# Predictions of a model fitted to DFT for possibly hypothetical materials (not calculations)

## RhGe2Se6 [C2/m]
ML-r2SCAN+rVV10 results
Poisson ratio: 0.285

## CoTa3 [P42/mnm]
ML-r2SCAN results
Poisson ratio: 0.300

## Y2Cu4Ge3Rh [I4mm]
ML-r2SCAN results
Poisson ratio: 0.336

## Sc4PO3 [I4/mmm]
ML-r2SCAN results
Poisson ratio: 0.252

## K2Pt(SbO2)4F2 [P21/c]
ML-r2SCAN results
Poisson ratio: 0.286

## PrNiSi [Pnma]
ML-r2SCAN results
Poisson ratio: 0.301

## CaZr3Ti2Zn6Tc6 [P6/mmm]
ML-r2SCAN results
Poisson ratio: 0.331

## Ba2Pd5Ga4 [Fmmm]
ML-r2SCAN results
Poisson ratio: 0.345